Approximate values from a learned model for real and hypothetical materials

Crystal; System; Method; Remark; E_f(defect) at E_F = (E_V + E_C)/2 for the most favorable chemical potentials [eV]
orthorhombic barium metatitanate; point defect H(i); an ML model of the study of a defect (r2SCAN, against HSE06's band edges); further charges may be stable; 0.50